Machine-learning estimates, not calculations

Calculations on Be_{Si}–Ni_{Si} in zinc-blende Si0.5Ge0.5 (F-43m) (an ordered alloy) with estimated HSE (remark: shallow levels aren't counted) yield a transition level above valence band (-2/-3) of 0.93 eV.
Calculations on Na_{Hf}–Sr_{Hf} in polar orthorhombic hafnium(IV) oxide (Pca21) with estimated HSE (remark: shallow levels aren't counted) yield a transition level above valence band (-1/-3) of 1.57 eV.
With ML-estimated HSE, we obtain for Cl_{Si}–S_{C} in 3C-carborundum (F-43m) (remark: shallow levels aren't counted) a transition level above valence band (+2/+1) of 1.13 eV.
Calculations on In on Zn's site next to La on Ga's site in InGaZnO4 (P2/m) (an ordered alloy) with ML-HSE (remark: shallow levels aren't counted) yield a transition level above valence band (+2/+1) of 0.02 eV.
With estimated HSE, we obtain for Pt on Si's site next to interstitial Co in diamond cubic Si (Fd-3m) (remark: shallow levels aren't counted) a transition level above valence band (+1/0) of 0.48 eV.
With ML-predicted HSE, we obtain for Y_{Al}–Fe_{i} in corundum (aluminum(III) oxide) (remark: shallow levels aren't counted) a transition level above valence band (-1/-2) of 8.01 eV.
Calculations on F on N's site next to interstitial Li in Si2N2O (Cmc21) with surrogate HSE (remark: shallow levels aren't counted) yield a transition level above valence band (+3/+1) of 1.94 eV.
With ML-predicted HSE, we obtain for Ta on Ti's site next to interstitial Cu in rutile TiO2 (P42/mnm) (remark: shallow levels aren't counted) a transition level above valence band (+2/0) of 3.12 eV.
Calculations on Mn on Al's site next to interstitial Co in wurtzite AlN (P63mc) with ML-predicted HSE (remark: shallow levels aren't counted) yield a transition level above valence band (-1/-2) of 5.5 eV.
With estimated HSE, we obtain for Be_{i}–H_{i} in cubic yttrium sesquioxide (Ia-3) (remark: shallow levels aren't counted) a transition level above valence band (+3/+1) of 2.66 eV.
Calculations on Mg_{Ga}–v_{P} in zinc-blende gallium monophosphide with ML-estimated HSE (remark: shallow levels aren't counted) yield a transition level above valence band (+2/0) of 0.34 eV.
With estimated HSE, we obtain for Mo_{Ga}–Sn_{Ga} in beta-gallium sesquioxide (C2/m) (remark: shallow levels aren't counted) a transition level above valence band (+3/+2) of 1.71 eV.
Calculations on As on O's site next to N on O's site in MgO (Fm-3m) with surrogate HSE (remark: shallow levels aren't counted) yield a transition level above valence band (+3/+2) of 1.07 eV.
With ML-predicted HSE, we obtain for Mg_{Si}–Ti_{Hf} in hafnon (hafnium(IV) silicate) (remark: shallow levels aren't counted) a transition level above valence band (+1/0) of 0.66 eV.
With estimated HSE, we obtain for N_{As}–Ti_{Ga} in zinc-blende gallium monoarsenide (F-43m) (remark: shallow levels aren't counted) a transition level above valence band (0/-1) of 1.32 eV.
Calculations on Lu on C's site next to Sn on C's site in C (Fd-3m) with ML-estimated HSE (remark: shallow levels aren't counted) yield a transition level above valence band (+2/+1) of 0.27 eV.
With ML-HSE, we obtain for Ni_{Sn}–Zn_{Sn} in tetragonal rutile tin(IV) oxide (remark: shallow levels aren't counted) a transition level above valence band (-2/-3) of 2.24 eV.
With ML-predicted HSE, we obtain for Mn_{Ga}–Cu_{i} in wurtzite gallium mononitride (P63mc) (remark: shallow levels aren't counted) a transition level above valence band (+2/+1) of 0.39 eV.
With ML-HSE, we obtain for Y on Si's site next to interstitial O in alpha-quartz SiO2 (P3221) (remark: shallow levels aren't counted) a transition level above valence band (-1/-3) of 5.17 eV.
With estimated HSE, we obtain for Cu_{i}–H_{i} in C-type scandium sesquioxide (remark: shallow levels aren't counted) a transition level above valence band (0/-2) of 5.39 eV.
With ML-estimated HSE, we obtain for As_{S}–F_{S} in 2H-tungsten(IV) sulfide (P63/mmc) (remark: shallow levels aren't counted) a transition level above valence band (0/-1) of 1.15 eV.
Calculations on F on O's site next to Re on La's site in hexagonal La2O3 (P-3m1) with estimated HSE (remark: shallow levels aren't counted) yield a transition level above valence band (-2/-3) of 4.9 eV.
Calculations on Co_{i}–Na_{i} in wurtzite beryllium monoxide with ML-predicted HSE (remark: shallow levels aren't counted) yield a transition level above valence band (+4/+3) of 0.4 eV.
With surrogate HSE, we obtain for Y_{Cu}–Cu_{i} in red copper oxide (Cu2O) (Pn-3m) (remark: shallow levels aren't counted) a transition level above valence band (+1/0) of 1.79 eV.
With estimated HSE, we obtain for Fe_{Zr}–Ta_{Zr} in m-zirconium(IV) oxide (remark: shallow levels aren't counted) a transition level above valence band (-1/-2) of 4.97 eV.
With estimated HSE, we obtain for La on Ge's site next to Se on O's site in rutile GeO2 (P42/mnm) (remark: shallow levels aren't counted) a transition level above valence band (+5/+3) of 0.31 eV.
Calculations on Ag_{La}–F_{O} in rhombohedral lanthanum aluminium oxide with estimated HSE (remark: shallow levels aren't counted) yield a transition level above valence band (0/-1) of 0.96 eV.
With ML-estimated HSE, we obtain for Si_{O}–F_{i} in wurtzite zinc monoxide (remark: shallow levels aren't counted) a transition level above valence band (+1/0) of 1.6 eV.
Calculations on v_{N}–v_{Si} in beta-trisilicon tetranitride with ML-predicted HSE (remark: shallow levels aren't counted) yield a transition level above valence band (-1/-2) of 2.52 eV.
Calculations on Li_{Mo}–Si_{Mo} in 2H-moly disulfide with ML-estimated HSE (remark: shallow levels aren't counted) yield a transition level above valence band (-1/-2) of 0.63 eV.
With surrogate HSE, we obtain for Ag_{Ca}–Ga_{F} in calcium difluoride (CaF2) (Fm-3m) (remark: shallow levels aren't counted) a transition level above valence band (+4/+3) of 0.59 eV.
Calculations on Fe_{In}–C_{i} in cubic indium monophosphide (F-43m) with ML-estimated HSE (remark: shallow levels aren't counted) yield a transition level above valence band (0/-1) of 0.98 eV.